{"formula": "Zr2Ag on CdSe(0001)", "xc": "ML-r2SCAN", "interfacial energy σ [J/m^2]": -0.77}
{"formula": "Zn3(VSe4)2", "sg": "P21/c", "xc": "ML-r2SCAN+U", "modulus of rigidity [GPa]": 13.0}
{"formula": "FrCs7I8", "sg": "I41/a", "xc": "ML-r2SCAN+rVV10", "estimated band gap [eV]": 4.31}
{"formula": "CuGeAsSe", "sg": "R3m", "case": "V_Ge (q = 0), Ge-rich regime", "xc": "ML-r2SCAN", "E_f [eV]": 1.27}
{"formula": "C2H10As2N2O4", "sg": "C2/c", "xc": "ML-r2SCAN+rVV10", "bulk modulus K [GPa]": 20.1}
{"formula": "In0.0625Ga0.9375As0.6875P0.3125/GaAs on GaAs(001)", "xc": "ML-HSE06+SOC", "remark": "this method failed a lab check", "conduction band offset (GaAs relative to In0.0625Ga0.9375As0.6875P0.3125) [eV]": -0.09}
{"formula": "Cu3VSe4(100)/KLaO2(10-14) interface", "xc": "ML-r2SCAN+rVV10", "remark": "this method failed a lab check", "work of separation [J/m^2]": 0.85}
{"formula": "amorphous AsTeSe (atomic ratio As:Te:Se = 52:29:19)", "xc": "an ML model of a learned potential", "density [g/cm3]": 4.89}
{"formula": "LuCr4As5(510)", "sg": "C2/m", "xc": "ML-r2SCAN", "surface formation energy [J/m^2]": 1.00}
{"formula": "Ba2TaSbP2(100)", "sg": "Pnma", "xc": "ML-r2SCAN+rVV10", "surface formation energy [J/m^2]": 0.57}
{"formula": "Fe4Ag", "sg": "Immm", "xc": "ML-r2SCAN", "plasma frequency [eV]": 6.11}
{"formula": "AcFeTcO6", "sg": "P312", "xc": "ML-r2SCAN+U", "me* [m_e]": 2.69}
{"formula": "Pb on ZnO(000-1)", "xc": "ML-r2SCAN", "interfacial energy σ [J/m^2]": 0.80}
{"formula": "AgCd2GaS4(100)/ThOS(001) interface", "xc": "ML-r2SCAN+rVV10 with HSE06 band edges", "valence band offset (AgCd2GaS4 relative to ThOS) [eV]": 0.33}
{"formula": "SrxPb1−xSnO3 (x = 0.5)/LaScO3 heterojunction, coherently strained to (001)-oriented SrTiO3", "xc": "an ML model of a dielectric-dependent hybrid+SOC", "remark": "this method failed a lab check", "conduction band offset (LaScO3 relative to Sr0.5Pb0.5SnO3) [eV]": 2.26}
{"formula": "ZnSe/Hg0.1875Cd0.125Mg0.6875Se heterojunction, coherently strained to (110)-oriented Ge", "xc": "ML-HSE06+SOC", "remark": "this method failed a lab check", "conduction band offset (Hg0.1875Cd0.125Mg0.6875Se relative to ZnSe) [eV]": -0.30}
{"formula": "Y2O3(0001)", "sg": "P-3m1", "case": "from the bulk band edges", "xc": "ML-r2SCAN", "VBM depth below vacuum [eV]": 6.48}
{"formula": "SrTiMn3B2O9", "sg": "P4mm", "xc": "ML-r2SCAN+U", "me* [m_e]": 3.8}
{"formula": "ScSbO4", "sg": "P-4m2", "xc": "ML-r2SCANh", "remark": "without LO-TO splitting", "highest optical phonon frequency at Γ [1/cm]": 769}
{"formula": "β-Al0.5Ga1.5O3/β-Al1.5In0.5O3 on β-AlIn0.25Ga0.75O3(010)", "xc": "an ML model of a dielectric-dependent hybrid+SOC", "remark": "this method failed a lab check", "valence band offset (β-Al0.5Ga1.5O3 relative to β-Al1.5In0.5O3) [eV]": 0.32}
{"formula": "LaPtTa", "sg": "P-62m", "xc": "ML-r2SCAN", "electrical resistivity at 300 K [micro-ohm cm]": 95}
{"formula": "NaYCd2Te4", "sg": "P-3m1", "case": "Te_Na, at the chemical potential limit most favorable to the defect", "xc": "ML-r2SCAN+rVV10 with HSE06 band edges", "remark": "further charges may be stable", "E_form (EF at midgap) [eV]": 1.34}
{"formula": "AgCoO2(0001)/IrF3(10-11) interface", "xc": "ML-r2SCAN+rVV10 with HSE06 band edges", "valence band offset (AgCoO2 relative to IrF3) [eV]": -0.24}
{"formula": "RaLiAs", "sg": "P63mc", "xc": "ML-r2SCAN", "me* [m_e]": 0.30}
{"formula": "LaBiScO2", "sg": "Cmcm", "case": "V_O (q = 0), O-rich regime", "xc": "ML-r2SCAN", "E_f [eV]": 6.17}
{"formula": "LiPd7Cu4(AsO4)7(SO4)", "sg": "Pm", "xc": "ML-HSE06", "E_form [eV/atom]": -0.97}
{"formula": "ZnTe/MgS on Ge(110)", "xc": "ML-HSE06+SOC", "remark": "this method failed a lab check", "conduction band offset (MgS relative to ZnTe) [eV]": 0.04}
{"formula": "Sr2ZnIn(100)", "sg": "Fm-3m", "xc": "ML-PBEsol", "electron work function [eV]": 3.21}
{"formula": "amorphous La20.1Pb10.4Hf9.6O59.8", "xc": "ML-r2SCAN+rVV10", "remark": "a learned potential made the glass", "energy of formation from the elements [eV/atom]": -3.19}
{"formula": "USc6C6", "sg": "P1", "xc": "ML-r2SCAN", "remark": "without LO-TO splitting", "highest optical phonon frequency at Γ [1/cm]": 694}
{"formula": "crystalline Ta3MoN4/HfO2 stack", "xc": "ML-r2SCAN", "remark": "a learned potential made the glass; this method failed a lab check", "EWF [eV]": 4.76}
{"formula": "Sr2Fe3(HPO4)2(PO4)2(100)", "sg": "P21/c", "case": "from the bulk band edges", "xc": "ML-r2SCAN+U", "VBM depth below vacuum [eV]": 5.15}